{"compound": "C9H9F3N4O4", "space_group": "P-1", "system": "N vacancy", "method": "ML-HSE", "remark": "further charges may be stable", "transition level above valence band (+1/0) [eV]": 1.5}